Estimates, from a fitted model

ML-estimated highest zone-center phonon frequency [wavenumbers]
RbY3Te2S3: 303
Cs2ReH6: 1825
Cs2KIn0.98Ce0.02F6 [Fm-3m]: 484
PtIn0.05Sb1.95 [Pa-3]: 202
CdSb2Si: 335
TeS2: 376
HHg: 1036
La2Li0.4Cu0.6O4: 662